Estimated by a model fitted to DFT

## α-Al2O3, Be on Al's site next to interstitial C
surrogate HSE06 results
remark: shallow levels aren't counted
transition level above valence band (+3/+1): 2.73 eV

## β-Ga2O3, complex of substitutional Mg on the Ga sublattice and a Co atom at an interstitial site
ML-predicted HSE06 results
remark: shallow levels aren't counted
transition level above valence band (+2/+1): 0.32 eV

## alpha-quartz GeO2, nearest-neighbor pair of substitutional niobium on the germanium sublattice and a Na_Ge substitution
ML-predicted HSE06 results
remark: shallow levels aren't counted
transition level above valence band (+2/+1): 0.77 eV

## rutile (TiO2), As_O-V_O pair
estimated HSE06 results
remark: shallow levels aren't counted
+7/+5 level, VBM-referenced: 1.7 eV

## wurtzite AlN (P63mc), Cl_N substitution next to a Co_i interstitial
estimated HSE06 results
remark: shallow levels aren't counted
+4/+3 ionization level above the VBM: 0.83 eV

## bixbyite Sc2O3, Mn at an interstitial site next to the Ni interstitial
ML-estimated HSE06 results
remark: shallow levels aren't counted
ε(+4/+3) − E_V: 1.61 eV

## 2H-MoS2, Si substituting for Mo next to substitutional Te on the S sublattice
ML-HSE06 results
remark: shallow levels aren't counted
ε(-1/-2) − E_V: 0.87 eV

## h-BN, magnesium on the boron site beside iron on the boron site
ML-predicted HSE06 results
remark: shallow levels aren't counted
transition level above valence band (-1/-2): 4.33 eV

## zinc-blende SiGe, B substituting for Ge and the N-on-Si substitution side by side, an ordered alloy
ML-estimated HSE06 results
remark: shallow levels aren't counted
(0/-1) level measured from the valence band maximum: 0.67 eV

## beta-Si3N4, Zr at a site normally held by Si next to one Li atom in an interstitial position
ML-predicted HSE06 results
remark: shallow levels aren't counted
-1/-2 level, VBM-referenced: 5.5 eV

## baddeleyite-type HfO2, complex of Na on the Hf sublattice and a single Na atom replacing Hf at nearest-neighbour separation
ML-HSE06 results
remark: shallow levels aren't counted
energy of the -2/-4 transition above the valence band top: 1.99 eV

## cubic CaF2, single Na atom replacing Ca as a nearest neighbour of substitutional Sc on the Ca site
ML-HSE06 results
remark: shallow levels aren't counted
location of ε(0/-1) above the valence band edge: 8.59 eV

## monoclinic ZrO2 (P21/c), nearest-neighbour pair of the In_Zr substitutional defect and one H atom in an interstitial position
ML-predicted HSE06 results
remark: shallow levels aren't counted
thermodynamic charge transition level (0/-2) from the valence band: 4.27 eV

## Hf0.5Zr0.5O2 in hafnia's polar orthorhombic form, with Hf and Zr in alternate (001) planes, Li substituting for Hf paired with Si in place of one Zr atom
ML-predicted HSE06 results
remark: shallow levels aren't counted
transition level above valence band (+1/0): 0.92 eV

## diamond-cubic Ge (Fd-3m), Zn occupying one Ge site immediately neighbouring Cr at an interstitial site
estimated HSE06 results
remark: shallow levels aren't counted
location of ε(0/-1) above the valence band edge: 0.72 eV

## wurtzite GaN (P63mc), substitutional Re on the Ga sublattice beside In in place of one Ga atom
ML-predicted HSE06 results
remark: shallow levels aren't counted
transition level above valence band (+1/0): 2.54 eV

## rhombohedral perovskite LaAlO3, empty Al lattice site and Sb occupying one La site on neighbouring sites
ML-HSE06 results
remark: shallow levels aren't counted
transition level for +3/+2 relative to the VBM: 0.24 eV

## alpha-SnO, interstitial C as a nearest neighbour of a vacancy on the Sn sublattice
surrogate HSE06 results
remark: shallow levels aren't counted
E(+1/0) − E_VBM: 0.03 eV

## MgO (Fm-3m), nearest-neighbor pair of an O vacancy and As replacing a Mg atom
ML-estimated HSE06 results
remark: shallow levels aren't counted
0/-1 charge-state transition energy above the VBM: 5.03 eV

## ZrSiO4 (I41/amd), Zn_Zr substitution beside Ga on the Zr site
ML-HSE06 results
remark: shallow levels aren't counted
-2/-3 thermodynamic level (from VBM): 1.72 eV

## hafnon, HfSiO4, Si at a site normally held by Hf with F at a site normally held by O as its nearest neighbour
ML-estimated HSE06 results
remark: shallow levels aren't counted
transition level for 0/-1 relative to the VBM: 4.81 eV

## 2H-WS2 (P63/mmc), Al on W's site next to N on S's site
surrogate HSE06 results
remark: shallow levels aren't counted
-2/-3 thermodynamic level (from VBM): 1.05 eV

## zinc-blende CdTe (F-43m), C on the Cd sublattice and one Ge atom in place of a host Cd atom side by side
ML-HSE06 results
remark: shallow levels aren't counted
location of ε(+4/+2) above the valence band edge: 0.26 eV

## zinc-blende GaAs (F-43m), As_Ga-V_Ga pair
ML-HSE06 results
remark: shallow levels aren't counted
thermodynamic 0/-1 level above the valence band: 0.38 eV

## 4H-SiC, O at an interstitial site as a nearest neighbour of Ta on the C sublattice
ML-estimated HSE06 results
remark: shallow levels aren't counted
+1/-1 level, VBM-referenced: 1.96 eV

## cubic Y2O3, complex of N at an O site and Zn on the Y site
estimated HSE06 results
remark: shallow levels aren't counted
ε(+2/+1) − E_V: 2.03 eV

## cubic ZnTe, P on the Te site next to a Ta atom occupying a Zn site
surrogate HSE06 results
remark: shallow levels aren't counted
(0/-1) level measured from the valence band maximum: 2.1 eV

## c-In2O3, B-on-In substitution and one B atom in place of a host In atom side by side
ML-HSE06 results
remark: shallow levels aren't counted
+2/+1 level, VBM-referenced: 0.58 eV

## rutile SnO2 (P42/mnm), one Ta atom in place of a host Sn atom as a nearest neighbour of a single C atom replacing O
ML-HSE06 results
remark: shallow levels aren't counted
transition level above valence band (+5/+3): 1.27 eV

## zinc-blende AlAs, V_Al defect next to Ag at a site normally held by Al
ML-predicted HSE06 results
remark: shallow levels aren't counted
location of ε(-2/-3) above the valence band edge: 1.41 eV

## C (Fd-3m), Zn on C's site next to interstitial N
ML-estimated HSE06 results
remark: shallow levels aren't counted
transition level above valence band (+1/0): 1.4 eV

## diamond cubic Si (Fd-3m), Be substituting for Si paired with Zn on the Si site
ML-estimated HSE06 results
remark: shallow levels aren't counted
-1/-2 level relative to the VBM: 0.58 eV